Estimates, from a fitted model

compound | ML-estimated thermal conductivity [W/(cm K)]
InS3Tb is 0.0120
KNa2O4P is 0.0158
Ba0.84Sr0.16F2 is 0.0316
InO2Tl is 0.0293
AgCdP (space group #216) is 0.0176
CdEu2N2 is 0.0291
PO2 is 0.050
InNiSe is 0.134
BaGe4O18Sr9 is 0.0167
Co7Ge4Mn is 0.077
Cu2Nb2O7 (space group #227) is 0.0268
Hf2Nb2O9 is 0.0284
MgMo4O16W is 0.0249
Cu3NbS3.89Se0.11 is 0.0372
CdCl5I3 is 0.0068
InSbTe3 (space group Pnma) is 0.0051
MgBe3F8 is 0.080
Hf3Si4Ir3 is 0.092
GeNi2Se4 is 0.0270
GdS0.507Se0.5O0.015 is 0.116
Ca0.31Sr0.38Ba0.217Cu0.093F2 is 0.0162
AsSTb is 0.0270
Cs3Bi2I6F3 is 0.00258
CuCo0.24Sn1.76S4 is 0.0122